Machine-learning estimates, not calculations

ML-predicted r2SCAN+rVV10 gives Fm-3m Pt(111) on P42/mnm CrO2(110) an interface separation energy of 1.6 J/m².
ML-predicted r2SCAN+rVV10 predicts that a KF(100)/BeS(110) stack has an interface separation energy of 0.3 J/m².
ML-predicted r2SCAN+rVV10 gives a ZrS2(0001)/Ag2SiS3(10-1) stack an interface separation energy of 0.2 J/m².
ML-predicted r2SCAN+rVV10 gives a Pd2Si(0001)/Mo3B2(110) stack an interface separation energy of 4 J/m².
ML-predicted r2SCAN+rVV10 gives Pm-3m LaCd(110) on P63/mcm Zr5Ge3(10-10) an interface separation energy of 2.5 J/m².
ML-predicted r2SCAN+rVV10 predicts that a SiO2(001) (P4_12_12)/AlGaN2(010) [wurtzite (10-10)] stack has an interface separation energy of 1.6 J/m².
ML-predicted r2SCAN+rVV10 predicts that a V8N(100)/LaCuOS(001) stack (remark: this method failed a lab check: work of separation) has an interface separation energy of 2.8 J/m².
ML-predicted r2SCAN+rVV10 gives P6/mmm LaZn5(11-21) on Fddd RuAl2(111) (remark: this method failed a lab check: work of separation) an interface separation energy of 2.5 J/m².
ML-predicted r2SCAN+rVV10 predicts that I4/mmm Pa(110) on R-3m Ti5Al2C3(0001) has an interface separation energy of 3.5 J/m².
ML-predicted r2SCAN+rVV10 gives a NiMnSb(111)/BaSnF6(11-20) stack (remark: this method failed a lab check: work of separation) an interface separation energy of 1.4 J/m².
ML-predicted r2SCAN+rVV10 predicts that a Hf2S(0001)/TmTl(111) stack has an interface separation energy of 2.8 J/m².
ML-predicted r2SCAN+rVV10 predicts that a Ti5Al2C3(0001)/YB12(111) stack has an interface separation energy of 8.3 J/m².
ML-predicted r2SCAN+rVV10 gives a Ta(110)/ZrNi3(0001) stack an interface separation energy of 4.5 J/m².
ML-predicted r2SCAN+rVV10 gives a Sc2O2S(0001)/Sb2Te2Se(0001) stack an interface separation energy of 0.2 J/m².
ML-predicted r2SCAN+rVV10 predicts that a ScPt3(110)/BaMoO3(100) stack has an interface separation energy of 2.3 J/m².
ML-predicted r2SCAN+rVV10 predicts that a TaB(001)/BaAg2(112) stack has an interface separation energy of 2.2 J/m².